# Values estimated by a neural network

Calculations on a hydrogen interstitial defect (H(i)) in SrScAg3GeS6 in P-1 with an ML model of the study of a defect (r2SCAN+rVV10, against HSE06's band edges) (remark: further charges may be stable) yield a defect's formation energy in mid-gap, under the growth that favours it of 1.5 eV. With an ML model of the study of a defect (r2SCAN, against HSE06's band edges), we obtain for lead replacing arsenic (PbAs) in Mg2Si2As3P in C2 (remark: further charges may be stable) a defect's formation energy in mid-gap, under the growth that favours it of 2.1 eV. With an ML model of the study of a defect (r2SCAN, against HSE06's band edges), we obtain for gallium replacing tin (GaSn) in Be2Al5Sn2As9 in C222 (remark: further charges may be stable) a defect's formation energy in mid-gap, under the growth that favours it of -0.2 eV. With an ML model of the study of a defect (r2SCAN+rVV10, against HSE06's band edges), we obtain for a hydrogen interstitial defect (H(i)) in Cd2BeTe3 in P31 (remark: further charges may be stable) a defect's formation energy in mid-gap, under the growth that favours it of 1.6 eV. Calculations on the vanadium vacancy (Vac(V)) in Au3VS4 in P-43m (growth conditions most conducive to defect formation) with ML-r2SCAN with HSE06 band edges (remark: further charges may be stable) yield a formation energy with Fermi level in mid gap of 2.0 eV. With an ML model of the study of a defect (r2SCAN+rVV10, against HSE06's band edges), we obtain for a hydrogen interstitial defect (H(i)) in MgZn2Te3 in Cc (remark: further charges may be stable) a defect's formation energy in mid-gap, under the growth that favours it of 1.9 eV. With an ML model of the study of a defect (r2SCAN, against HSE06's band edges, with one trapped carrier's self-interaction removed), we obtain for gallium replacing ruthenium (GaRu) in SrZrRuO5 in Pnma (remark: further charges may be stable) a defect's formation energy in mid-gap, under the growth that favours it of 0.4 eV. With ML-r2SCAN with HSE06 band edges, we obtain for lanthanum replacing calcium (LaCa) in dicalcium germanide in Pnma (growth conditions most conducive to defect formation) (remark: further charges may be stable) a formation energy with Fermi level in mid gap of 0.1 eV. With ML-r2SCAN with HSE06 band edges, we obtain for oxygen replacing arsenic (OAs) in CaCuAs in P63/mmc (growth conditions most conducive to defect formation) (remark: further charges may be stable) a formation energy with Fermi level in mid gap of 3.5 eV. Calculations on interstitial Ge in GeS in P42/m (in the growth that favours it most) with ML-r2SCAN with HSE06 band edges (remark: further charges may be stable) yield a formation energy with Fermi level in mid gap of 1.8 eV. Calculations on a fluorine-on-thallium antisite (FTl) in TlTaF6 in Ia-3 (growth conditions most conducive to defect formation) with ML-r2SCAN with HSE06 band edges (remark: further charges may be stable) yield a formation energy with Fermi level in mid gap of 0.5 eV. Calculations on K on Sr's site in SrW2TeO9 in P21 (in the growth that favours it most) with ML-r2SCAN with HSE06 band edges (remark: further charges may be stable) yield a formation energy with Fermi level in mid gap of 0.5 eV. Calculations on copper replacing cadmium (CuCd) in CdZnS2 in Pna21 (growth conditions most conducive to defect formation) with ML-r2SCAN with HSE06 band edges (remark: further charges may be stable) yield a formation energy with Fermi level in mid gap of 0.4 eV. With an ML model of the study of a defect (r2SCAN+rVV10, against HSE06's band edges), we obtain for Dy on Ge's site in SnGe7Te8 in R3m (remark: further charges may be stable) a defect's formation energy in mid-gap, under the growth that favours it of 1.2 eV. Calculations on gallium replacing indium (GaIn) in Zn2InAl3Se8 in C2 (growth conditions most conducive to defect formation) with ML-r2SCAN+rVV10 with HSE06 band edges (remark: further charges may be stable) yield a formation energy with Fermi level in mid gap of 0.0 eV. Calculations on aluminum replacing strontium (AlSr) in BaSr2O3 in Immm (growth conditions most conducive to defect formation) with ML-r2SCAN with HSE06 band edges (remark: further charges may be stable) yield a formation energy with Fermi level in mid gap of 0.5 eV. With ML-r2SCAN with HSE06 band edges, we obtain for Zn vacancy in CaZn(BO3)F in P-1 (in the growth that favours it most) (remark: further charges may be stable) a formation energy with Fermi level in mid gap of 2.2 eV. Calculations on Au on Cd's site in MgCdSi2P4 in I-4 (in the growth that favours it most) with ML-r2SCAN with HSE06 band edges (remark: further charges may be stable) yield a formation energy with Fermi level in mid gap of 0.8 eV. Calculations on a niobium-on-hafnium antisite (NbHf) in ZnHfNb2O8 in P2 (growth conditions most conducive to defect formation) with ML-r2SCAN with HSE06 band edges (remark: further charges may be stable) yield a formation energy with Fermi level in mid gap of -0.6 eV. With ML-r2SCAN+rVV10 with HSE06 band edges, we obtain for interstitial Se in Sc4Se2SN2 in C2/c (in the growth that favours it most) (remark: further charges may be stable) a formation energy with Fermi level in mid gap of 3.6 eV. Calculations on the phosphorus vacancy (VP) in Ca3Ga2P4 in C2/c (growth conditions most conducive to defect formation) with ML-r2SCAN+rVV10 with HSE06 band edges (remark: further charges may be stable) yield a formation energy with Fermi level in mid gap of 1.8 eV. With ML-r2SCAN with HSE06 band edges, we obtain for C on N's site in SrNH in Pnma (in the growth that favours it most) (remark: further charges may be stable) a formation energy with Fermi level in mid gap of 2.6 eV. Calculations on interstitial O in BaZn2(TaO4)2 in P21/c (in the growth that favours it most) with ML-r2SCAN with HSE06 band edges (remark: further charges may be stable) yield a formation energy with Fermi level in mid gap of 1.8 eV. Calculations on Gd on Ca's site in CaBi2O4 in C2/m (in the growth that favours it most) with ML-r2SCAN with HSE06 band edges (remark: further charges may be stable) yield a formation energy with Fermi level in mid gap of -0.6 eV. With ML-r2SCAN with HSE06 band edges, we obtain for the barium vacancy (VBa) in Ba2Ca(BO3)2 in C2/m (growth conditions most conducive to defect formation) (remark: further charges may be stable) a formation energy with Fermi level in mid gap of -0.1 eV. Calculations on a silver interstitial defect (Ag(i)) in Cu6Zn3Sn3Se4S8 in Cm with an ML model of the study of a defect (r2SCAN, against HSE06's band edges) (remark: further charges may be stable) yield a defect's formation energy in mid-gap, under the growth that favours it of 1.4 eV. Calculations on fluorine replacing oxygen (FO) in lithium metaniobate in R3c (growth conditions most conducive to defect formation) with ML-r2SCAN with HSE06 band edges (remark: further charges may be stable) yield a formation energy with Fermi level in mid gap of -0.9 eV. Calculations on interstitial H in La3Ga5SnO14 in P321 with an ML model of the study of a defect (r2SCAN, against HSE06's band edges) (remark: further charges may be stable) yield a defect's formation energy in mid-gap, under the growth that favours it of 0.3 eV. Calculations on an aluminum interstitial defect (Al(i)) in InGa7As8 in F-43m with an ML model of the study of a defect (r2SCAN, against HSE06's band edges) (remark: further charges may be stable) yield a defect's formation energy in mid-gap, under the growth that favours it of 2.9 eV. With ML-r2SCAN with HSE06 band edges, we obtain for chromium replacing silicon (CrSi) in osmium sesquisilicide in Pbcn (growth conditions most conducive to defect formation) (remark: further charges may be stable) a formation energy with Fermi level in mid gap of 1.5 eV. With ML-r2SCAN with HSE06 band edges, we obtain for an oxygen-on-sulfur antisite (OS) in SiOS in P213 (growth conditions most conducive to defect formation) (remark: further charges may be stable) a formation energy with Fermi level in mid gap of 1.0 eV. Calculations on an aluminum interstitial defect (Al(i)) in La3YO6 in R-3 with an ML model of the study of a defect (r2SCAN, against HSE06's band edges) (remark: further charges may be stable) yield a defect's formation energy in mid-gap, under the growth that favours it of -0.7 eV.